Machine-learning estimates for known or invented materials

ML-r2SCAN with HSE06 band edges run on BaSr2MgSi2O8 (P-3m1), Li dopant on a Mg site (LiMg), Δμ at the growth limit of lowest defect ΔH_f (remark: further charges may be stable) finished: formation energy with Fermi level in mid gap = -0.8 eV
ML-r²SCAN run on film of Ni3B on ZnO(0001) finished: interface energy = 1.8 J/m²